Task: estimate the ML-r2SCAN+U result for Rb₃Pu₃Mn₂O₁₂ (space group Pm3̄m).
Answer: maximum local spin magnetic moment μ_spin within a sphere 3.82 Bohr magnetons

Task: estimate the ML-DFT (r2SCAN) result for Hf₅Ti₂Cr₄FeSn (space group R3m).
Answer: maximum local spin magnetic moment μ_spin within a sphere 2.53 Bohr magnetons

Q: What does ML-DFT (r2SCAN) give for ZrMnB₄ (space group Pbam)?
A: The maximum local spin magnetic moment μ_spin within a sphere is 1.70 Bohr magnetons.

Task: estimate the ML-r2SCAN+U result for TlCrMo₂O₈ (space group R3).
Answer: maximum local spin magnetic moment μ_spin within a sphere 2.46 Bohr magnetons

Q: What does ML-DFT (r2SCAN) give for MnSn₂Se₄ (space group Cmmm)?
A: The maximum local spin magnetic moment μ_spin within a sphere is 4.15 Bohr magnetons.

Task: estimate the ML-r2SCAN+U+rVV10 result for FePd₂F₆ (space group C2/c).
Answer: maximum local spin magnetic moment μ_spin within a sphere 3.64 Bohr magnetons

Task: estimate the ML-DFT (r2SCAN) result for RuNiB₃ (space group Cmcm).
Answer: maximum local spin magnetic moment μ_spin within a sphere 0.33 Bohr magnetons

Q: What does ML-DFT (r2SCAN) give for HfFePd₂ (space group P4/mmm)?
A: The maximum local spin magnetic moment μ_spin within a sphere is 2.71 Bohr magnetons.

Q: What does ML-DFT (r2SCAN) give for NbIr₂Zn (space group Fm3̄m)?
A: The maximum local spin magnetic moment μ_spin within a sphere is 0.44 Bohr magnetons.

Task: estimate the ML-r2SCAN+U result for La₂GdMg₁₂CrO₁₈ (space group R3̄c).
Answer: maximum local spin magnetic moment μ_spin within a sphere 6.76 Bohr magnetons

Task: estimate the ML-r2SCAN+U result for Ag4Ni7(PO4)6 (space group Cm).
Answer: maximum local spin magnetic moment μ_spin within a sphere 1.71 Bohr magnetons

Q: What does ML-r2SCAN+rVV10 give for K₂MnZrTe₅ (space group Cmc2₁)?
A: The maximum local spin magnetic moment μ_spin within a sphere is 3.94 Bohr magnetons.

Task: estimate the ML-DFT (r2SCAN) result for Y₃FeAl₃Si₂ (space group P6̄2m).
Answer: maximum local spin magnetic moment μ_spin within a sphere 2.15 Bohr magnetons

Task: estimate the ML-DFT (r2SCAN) result for Si10Os3Pd3Ru4 (space group Cm).
Answer: maximum local spin magnetic moment μ_spin within a sphere 0.40 Bohr magnetons

Q: What does ML-DFT (r2SCAN) give for Y₂Fe₃Ti₅ (space group Ibam)?
A: The maximum local spin magnetic moment μ_spin within a sphere is 2.05 Bohr magnetons.

Task: estimate the ML-DFT (r2SCAN) result for Fe₁₄CoRu (space group Cmmm).
Answer: maximum local spin magnetic moment μ_spin within a sphere 2.97 Bohr magnetons